Surrogate-model predictions for known or invented materials (not simulated directly)

| compound | symmetry | case | method | surface energy γ [J/m²] |
|---|---|---|---|---|
| rhombohedral Ru5W3Zr4(0001) slab | R-3m, #166 | - | ML-PBEsol | 2.76 |
| La8Al3In4Cu3Te4 | P-4m2 | (101) surface | ML-r2SCAN | 0.84 |
| SrCa2Zn3O6 | Cm | (22-1) surface | ML-PBEsol | 0.96 |
| tetragonal Al2ZrSi(100) slab | I-4m2, #119 | - | ML-r2SCAN | 1.51 |
| tetragonal Re2Bi2O9(116) slab | I4/mmm, #139 | - | ML-r2SCAN | 0.44 |
| monoclinic Rh16Sb7Ge(110) slab | Cm, #8 | - | ML-r2SCAN | 1.51 |
| orthorhombic Hf2TaB4(112) slab | Immm, #71 | - | ML-r2SCAN | 2.98 |
| orthorhombic PdRaP2O7(100) slab | Pnma, #62 | - | ML-r2SCAN | 0.52 |
| In3Al2N | P4132 | (110) surface | ML-r2SCAN | 0.47 |
| monoclinic Ru3WTa6(001) slab | P21/m, #11 | - | ML-r2SCAN | 2.90 |
| hexagonal Co2Ba2Br(0001) slab | P63/mmc, #194 | - | ML-r2SCAN | 0.30 |
| monoclinic Dy5SiS5(131) slab | C2/m, #12 | - | ML-r²SCAN+rVV10 | 0.83 |
| tetragonal Sc2NF3(100) slab | P-4m2, #115 | - | ML-r2SCAN | 0.88 |
| Zr5MnAs23OsPt8 | Amm2 | (011) surface | ML-r2SCAN | 1.15 |
| monoclinic CoAg2GeO4(001) slab | Pc, #7 | - | ML-r²SCAN+U | 0.73 |
| tetragonal ZnCaSi2As4(100) slab | I-4, #82 | - | ML-r2SCAN | 0.54 |